{"formula": "ErHfZnSi2", "sg": "Pmm2", "xc": "ML-r²SCAN", "α_V/3 at 300 K [10⁻⁶/K]": 10}
{"formula": "IrMo2", "sg": "Fd-3m, no. 227", "xc": "ML-r²SCAN", "α_V/3 at 300 K [10⁻⁶/K]": 6}
{"formula": "YGa3S6", "sg": "P21/m", "xc": "ML-r²SCAN+rVV10, quasi-harmonic to first order", "average linear CTE at 300 K (r2SCAN) [10⁻⁶/K]": 12}
{"formula": "Ca6Mg2NbO4", "sg": "Pm-3m, no. 221", "xc": "ML-r²SCAN", "α_V/3 at 300 K [10⁻⁶/K]": 14}
{"formula": "CaBeZnCuO4", "sg": "P3m1, no. 156", "xc": "ML-r²SCAN, quasi-harmonic to first order", "average linear CTE at 300 K (r2SCAN) [10⁻⁶/K]": 7}
{"formula": "Ga3O3N", "sg": "P63/m, no. 176", "xc": "ML-r²SCAN, quasi-harmonic to first order", "average linear CTE at 300 K (r2SCAN) [10⁻⁶/K]": 2}
{"formula": "YScO3", "sg": "R-3c, no. 167", "xc": "ML-r²SCAN, quasi-harmonic to first order", "average linear CTE at 300 K (r2SCAN) [10⁻⁶/K]": 7}
{"formula": "BaCaAg2P2", "sg": "P-3m1, no. 164", "xc": "ML-r²SCAN", "α_V/3 at 300 K [10⁻⁶/K]": 16}
{"formula": "Gd3Sn4", "sg": "R-3, no. 148", "xc": "ML-r²SCAN, quasi-harmonic to first order", "average linear CTE at 300 K (r2SCAN) [10⁻⁶/K]": 14}
{"formula": "Sr4GeO6", "sg": "R-3c, no. 167", "xc": "ML-r²SCAN", "α_V/3 at 300 K [10⁻⁶/K]": 12}
{"formula": "Zr21Al5S7O6", "sg": "R-3, no. 148", "xc": "ML-r²SCAN", "α_V/3 at 300 K [10⁻⁶/K]": 8}
{"formula": "Ni6Ga2N", "sg": "P4/mmm, no. 123", "xc": "ML-r²SCAN, quasi-harmonic to first order", "average linear CTE at 300 K (r2SCAN) [10⁻⁶/K]": 12}
{"formula": "CaAl2C2", "sg": "Pnma, no. 62", "xc": "ML-r²SCAN", "α_V/3 at 300 K [10⁻⁶/K]": 7}
{"formula": "ZrH2", "sg": "Fm-3m, no. 225", "xc": "ML-r²SCAN, quasi-harmonic to first order", "average linear CTE at 300 K (r2SCAN) [10⁻⁶/K]": 9}
{"formula": "Li2ThPt2", "sg": "R-3m, no. 166", "xc": "ML-r²SCAN, quasi-harmonic to first order", "average linear CTE at 300 K (r2SCAN) [10⁻⁶/K]": 14}
{"formula": "PdGeSe4", "sg": "P-1, no. 2", "xc": "ML-r²SCAN, quasi-harmonic to first order", "average linear CTE at 300 K (r2SCAN) [10⁻⁶/K]": 13}
{"formula": "TlP2As2", "sg": "I4/mmm, no. 139", "xc": "ML-r²SCAN, quasi-harmonic to first order", "average linear CTE at 300 K (r2SCAN) [10⁻⁶/K]": 20}
{"formula": "Th2ZnN", "sg": "P63/mmc, no. 194", "xc": "ML-r²SCAN", "α_V/3 at 300 K [10⁻⁶/K]": 10}
{"formula": "MgTi2O4", "sg": "P4/mmm, no. 123", "xc": "ML-r²SCAN, quasi-harmonic to first order", "average linear CTE at 300 K (r2SCAN) [10⁻⁶/K]": 6}
{"formula": "HfGa3Cu2Mo2", "sg": "P3m1, no. 156", "xc": "ML-r²SCAN", "α_V/3 at 300 K [10⁻⁶/K]": 10}
{"formula": "CaAlAtO6", "sg": "P-31c, no. 163", "xc": "ML-r²SCAN+rVV10", "α_V/3 at 300 K [10⁻⁶/K]": 7}
{"formula": "MgZn2O3", "sg": "P-421c, no. 114", "xc": "ML-r²SCAN, quasi-harmonic to first order", "average linear CTE at 300 K (r2SCAN) [10⁻⁶/K]": 4}
{"formula": "Sc6Ba5", "sg": "P-3m1, no. 164", "xc": "ML-r²SCAN, quasi-harmonic to first order", "average linear CTE at 300 K (r2SCAN) [10⁻⁶/K]": 16}
{"formula": "TaP2", "sg": "Pmma, no. 51", "xc": "ML-r²SCAN", "α_V/3 at 300 K [10⁻⁶/K]": 7}
{"formula": "GdCo3Al9", "sg": "Pmm2", "xc": "ML-r²SCAN, quasi-harmonic to first order", "average linear CTE at 300 K (r2SCAN) [10⁻⁶/K]": 10}
{"formula": "Hf3N4", "sg": "P-43m, no. 215", "xc": "ML-r²SCAN, quasi-harmonic to first order", "average linear CTE at 300 K (r2SCAN) [10⁻⁶/K]": 8}
{"formula": "ZnSn", "sg": "P6/mmm", "xc": "ML-r²SCAN, quasi-harmonic to first order", "average linear CTE at 300 K (r2SCAN) [10⁻⁶/K]": 21}
{"formula": "UAm2N4", "sg": "Pbam, no. 55", "xc": "ML-r²SCAN", "α_V/3 at 300 K [10⁻⁶/K]": 8}
{"formula": "Hf12Ti4Si3BTe8", "sg": "I4/m, no. 87", "xc": "ML-r²SCAN", "α_V/3 at 300 K [10⁻⁶/K]": 9}
{"formula": "MnAl2Si", "sg": "P63/mmc, no. 194", "xc": "ML-r²SCAN, quasi-harmonic to first order", "average linear CTE at 300 K (r2SCAN) [10⁻⁶/K]": 10}
{"formula": "AcInTeSe", "sg": "I-4m2, no. 119", "xc": "ML-r²SCAN, quasi-harmonic to first order", "average linear CTE at 300 K (r2SCAN) [10⁻⁶/K]": 17}
{"formula": "CrO", "sg": "Pmmn", "xc": "ML-r²SCAN, quasi-harmonic to first order", "average linear CTE at 300 K (r2SCAN) [10⁻⁶/K]": 6}